At the ML-r2SCAN+U level, LiPb2IO6 in C2/m (at 300 K) shows a frequency at 90% cumulative lattice thermal conductivity of 297 cm⁻¹.
According to ML-r2SCAN+rVV10, ordered Cd0.5Zn0.5Se in No. 122 (at 300 K) has a phonon thermal diffusivity of 3.66 mm²/s.
At the ML-r2SCAN level, Mn2LaHf4 in No. 65 shows a degree of spin polarisation at the Fermi energy of -4 %.
According to ML-r2SCAN+rVV10, a neutral Te-site vacancy in CsAl4Ga2CuTeSe9 in No. 1 has a net magnetic moment of the vacancy supercell relative to the pristine supercell of -0.005 μB.